Estimates for ideal, clean interfaces

When LaMg₃(111) on a TiIr₃(110) substrate is calculated with ML-r2SCAN+rVV10, the interfacial work of separation is 4.06 J/m^2.
We ran ML-r2SCAN+rVV10 on BaNiO₃(112̄0) on a PtS(001) substrate and found that its interfacial work of separation is 0.75 J/m^2.